Neural-network predictions for possibly hypothetical materials (not calculations).

With ML-r2SCAN on a learned potential's paths, we obtain for K_{i} migration in Al1 K1 O8 Se2 [P-3] (ion charge: 2, path: the easiest) a migration barrier of 0.7 eV.